Surrogate-model predictions

| Formula | Symmetry | System | Method | Pair binding energy for a Fermi level at mid-gap [eV] |
|---|---|---|---|---|
| HfO2 | Pca21 | Sr_Hf-W_Hf pair | ML-predicted HSE06 | 1.02 |